Estimates, from a fitted model

P63/mcm Zr0.9Ti0.1Br3.23 possesses an ML-estimated dielectric constant ε_∞ of 9.3.